TiAl-ended Ti<sub>3</sub>AlN (111) (antiperovskite type)/Rh (001) interface by ML-r2SCAN+rVV10 => interface distance d<sub>int</sub> 1.80 angstrom
C40H24F4P2O8Ba2 (P-1) by ML-r2SCAN+rVV10 => S-wave velocity V<sub>S</sub> 1.71 km s⁻¹